However they are worded, all statements below give machine-learned estimates of the named method's results, not calculations or measurements. Some random noise has been added.

Going by ML-predicted r2SCAN, the best-site segregation energy (interface minus semiconductor interior) for an interface between TaB2 (AlB2 type) and SiGe(110) containing the Se-on-Si substitution (remark: an idealized interface) should be -2.2 eV.
With ML-predicted HSE06, the pair dissociation energy (energy needed to split the neutral pair into isolated neutral defects) for zinc-blende AlAs with the Si-on-As substitution sitting right next to one Zr atom in an interstitial position is 2.43 eV.
For the H interstitial added to a cluster of one Ga substituted next to a vacancy in silicon, the attachment energy (one extra neutral interstitial joining a neutral cluster, positive if bound) expected from ML-predicted HSE06 is 2.4 eV.
System: polar orthorhombic hafnia-type ZrO2(100) coated with Rh(001), with H at 0.62 monolayer coverage at the boundary (remark: not checked against measurements); functional: ML-predicted r2SCAN; work of adhesion (energy per area to part the interface into relaxed surfaces, leaving the impurity where the energy is lower): 0.9 J/m2.
